# Machine-learning estimates for known or invented materials

When Au3 La2 Sn1 (#25) is calculated with ML-r2SCAN, the plasma frequency is 3.61 eV. We ran ML-r2SCAN on ordered Zr0.5Ti0.5Cr2 (#216) and found that its plasma frequency is 3.81 eV. We ran ML-r²SCAN+rVV10 on HfO2(011) [Pbca] with a cubic CoSi2(111) overlayer (remark: this method failed a lab check) and found that its work of separation is 1.55 J/m². We ran ML-r²SCAN+rVV10 with HSE06 band edges on a film of trigonal CuScS2(11-20) on orthorhombic ScAlN2(110) [wurtzite (10-10)], coincidence cell 2 and found that its valence offset (film less substrate) is 1.31 eV. When Al0.8125Ga0.1875As/GaAs0.9375P0.0625, pseudomorphic on GaP0.875Sb0.125(001) is calculated with ML-HSE06+SOC (remark: this method failed a lab check), the electron barrier from the first layer into the second is 0.19 eV. We ran an ML model of a learned potential on amorphous Si77Sr23 oxide and found that its density is 2.77 g/cm³. We ran ML-PBEsol on As1 Ge1 Ir2 Nb2 (#99) and found that its bulk modulus is 224 GPa. When Gd2 S7 Ti2 (#227) is calculated with ML-r²SCAN+U, the bulk modulus is 88 GPa.